La3Rh2Au4 in C2/m was studied in ML-r2SCAN, where its formation energy from the elements equals -0.80 eV per atom.